Machine-learning estimates, not calculations

| Compound | Method | Remark | Work of separation [J/m²] |
|---|---|---|---|
| TaN(11-20) (P-62m) on a Bi(01-12) substrate | surrogate r2SCAN+rVV10 | - | 0.68 |
| Ge4As2Te7(0001) on a BaMoO4(112) substrate | surrogate r2SCAN+rVV10 | - | 0.37 |
| Fm-3m PbS(111) on F-43m AlAs(111)A | surrogate r2SCAN+rVV10 | - | 0.58 |
| TiSi(110) on a SiO2(110) (I-42d) substrate | surrogate r2SCAN+rVV10 | this method failed a lab check: work of separation | 1.74 |
| Pnma Cr3C2(001) on Fm-3m LiH(100) | surrogate r2SCAN+rVV10 | this method failed a lab check: work of separation | 1.98 |
| VP(10-10) on a TaRuSb(100) substrate | surrogate r2SCAN+rVV10 | this method failed a lab check: work of separation | 2.82 |
| Hf(0001) on a NaBiO3(0001) substrate | surrogate r2SCAN+rVV10 | this method failed a lab check: work of separation | 8.6 |
| GdGaO3(001) on a SnNb2O6(100) substrate | surrogate r2SCAN+rVV10 | - | 0.53 |
| Fd-3m LaNi2(111) on Pm-3m Sc3InN(100) | surrogate r2SCAN+rVV10 | - | 2.14 |
| NiSi(011) on an YCu5(10-10) substrate | surrogate r2SCAN+rVV10 | - | 3.02 |
| Pm-3m ScF3(110) on Pnma SrY2O4(001) | surrogate r2SCAN+rVV10 | - | 1.71 |
| PdS2(001) on a Ba2MgWO6(100) substrate | surrogate r2SCAN+rVV10 | - | 0.66 |
| Nb6C5(021) on a TaNi3(100) substrate | surrogate r2SCAN+rVV10 | - | 3.69 |
| WTe2(001) on a BPO4(100) substrate | surrogate r2SCAN+rVV10 | this method failed a lab check: work of separation | 0.18 |
| P-6m2 LiPd(10-11) on Fd-3m Si(110) | surrogate r2SCAN+rVV10 | this method failed a lab check: work of separation | 2.65 |
| Hf3Al3C5(0001) on a ZrNi3(0001) substrate | surrogate r2SCAN+rVV10 | - | 3.27 |